Ge1 Se2 Sr1 (space group No. 12), (31$\bar{1}$) face | ML-r2SCAN+rVV10 | valence band maximum below the vacuum level 4.30 eV